# A fitted model's guesses (not calculations)

Calculations on tetragonal TiMg3Pd4 (P4/mmm, No. 123) with ML-r2SCAN yield an estimated band gap of 0.00 eV.

With ML-r2SCAN, we obtain for the (01-12) surface of Th2N2Se (P-3m1) a surface energy of 0.95 J/m2.

Calculations on Ge2As2Te5(0001) with a ScNi2(111) overlayer with ML-r²SCAN+rVV10 with HSE06 band edges (remark: this method failed a lab check) yield an electron barrier of 0.04 eV.

With ML-r2SCAN, we obtain for triclinic Ti7Re(CO3)16 (P-1, No. 2) a bulk modulus of 35.5 GPa.

Calculations on a dilute Zn dopant in body-centered cubic Ni with ML-r2SCAN yield a heat of solution from its element of -0.38 eV.

With ML-r²SCAN+rVV10, we obtain for tetragonal Bi2OSe2 (P4/nmm, No. 129) a bulk modulus of 63 GPa.

Calculations on orthorhombic NaCaO(OH) (Cmcm, No. 63) with ML-HSE06 yield an estimated band gap of 4.70 eV.

Calculations on tetragonal BaMg2Sb2 (I4/mmm, No. 139) with ML-r²SCAN+rVV10 yield an estimated band gap of 0.57 eV.

Calculations on the Os_Sn–Sn_Os double antisite in rhombohedral Mg2SnOsSe3 (R3m, No. 160) (charge: 0) with ML-r2SCAN yield an energy to exchange two nearby atoms of 3.65 eV.

With ML-r²SCAN+rVV10 with HSE06 band edges, we obtain for I4/mmm NbPd3(001) on Fm-3m ThO2(111) (remark: this method failed a lab check) an electron barrier of 1.85 eV.

With ML-r²SCAN with HSE06 band edges, we obtain for a film of NbCr2 on In2AsP(001) (remark: this method failed a lab check) an electron barrier of 0.00 eV.

With ML-r²SCAN+rVV10, we obtain for melt-quenched amorphous Sb0.64In0.27Ga0.06Fe0.03 (remark: a learned potential made the glass) a Young's modulus of 39.2 GPa.

Calculations on rhodium(111) on a palladium monosilicide (111) (MnP structure) substrate with ML-r²SCAN+rVV10 (remark: this method failed a lab check) yield a work of separation of 4.11 J/m².

Calculations on a (101)-oriented monoclinic TiV2O7 surface (C2, No. 5) with ML-r2SCAN yield an ionization energy of 8.18 eV.

With ML-r²SCAN+rVV10, we obtain for 1L bismuth oxychloride supported on thallium(0001) a unrelaxed work of separation of 0.33 J/m².

With ML-r²SCAN+rVV10 with HSE06 band edges, we obtain for monolayer MoSSe (Se side down) on Ti(10-11) (remark: this method failed a lab check) an electron barrier of 0.94 eV.

Calculations on amorphous La46Sr27Si16Ta11 oxide with ML-r2SCAN (remark: a learned potential made the glass) yield a formation energy of -3.38 eV/atom.

With ML-r²SCAN with HSE06 band edges, we obtain for Bi on the Te site in trigonal LiBiTe3O8 (P3m1, No. 156) (in the growth regime where the defect forms most readily) (remark: further charges may be stable) a formation energy with Fermi level in mid gap of 0.52 eV.

With ML-r²SCAN+rVV10 with HSE06 band edges, we obtain for osmium(0001) on an aluminum nitride (11−20) (wurtzite structure) substrate an electron barrier of 3.16 eV.

With ML-r2SCAN, we obtain for a (100)-oriented orthorhombic URe2 surface a surface energy of 2.50 J/m2.

With ML-r2SCAN, we obtain for orthorhombic BeIn2O4 (Pnma, No. 62) a mean electron mass of 0.30 m_e.

Calculations on a (0001)-oriented hexagonal SrC18 surface (P-62m, No. 189) with ML-r2SCAN yield a surface energy of 0.20 J/m2.

With ML-r²SCAN+rVV10 with HSE06 band edges, we obtain for Pt(111) on YTaO4(010) (M′-fergusonite structure) an electron barrier of 1.93 eV.

Calculations on crystalline ReRu deposited on silica with ML-r2SCAN (remark: a learned potential made the glass; this method failed a lab check) yield an effective work function of 4.56 eV.

With ML-r²SCAN+rVV10 with HSE06 band edges, we obtain for calcium sulfate (010)/cubic carbon(111), coincidence cell 2 a valence offset (film less substrate) of -1.76 eV.

Calculations on triclinic La2Mg7Pd7Se24 (P1, No. 1) with ML-r²SCAN+rVV10 yield a mean electron mass of 0.67 m_e.

With ML-r2SCAN, we obtain for monoclinic BeSn3GeAs (P21/m, No. 11) an energy of formation of 0.01 eV/atom.

With ML-r2SCAN, we obtain for tetragonal In2GaAs3 (P4/mbm, No. 127) a mean lattice thermal conductivity with one isotope of each element at 300 K by the Boltzmann equation in r2SCAN of 11.3 W/(m K).

With ML-r2SCAN, we obtain for tetragonal Rh2V2W2Zn (I4/mmm, No. 139) a shear modulus of 92 GPa.

With ML-r²SCAN+rVV10 with HSE06 band edges, we obtain for 1L tin disulfide supported on tantalum nitride (110) (remark: this method failed a lab check) an electron barrier of 0.64 eV.

Calculations on a (111)-oriented monoclinic Na3Yb2CrO6 surface (C2/m, No. 12) (from the bulk band edges) with ML-HSE06 yield an ionization energy of 4.60 eV.

With ML-r2SCAN, we obtain for La3Ni2Si3 (Cmcm) a bulk modulus of 77 GPa.